ML-r2SCAN+rVV10 gives CsK2Y2BiTe4Se2 in P-1, triclinic a valence-band hole effective mass of 1.1 m0.